{"compound": "BaEuF5", "space_group": "C2/c", "method": "ML-r2SCAN meta-GGA", "vibrational zero-point energy [meV atom⁻¹]": 40.3}
{"compound": "La8Zr4Pt2SN3", "space_group": "C2/m", "method": "ML-r2SCAN+rVV10", "Drude plasma energy (maximum over directions) [eV]": 2.31}
{"compound": "RbNp2O6", "space_group": "Imma", "method": "ML-r2SCAN+U", "hole DOS effective mass [m_e]": 17.4}
{"compound": "ZnAl2SiN4", "space_group": "I-42m", "method": "ML-r2SCAN meta-GGA", "electronic polarizability volume [Å³ per formula unit]": 10.7}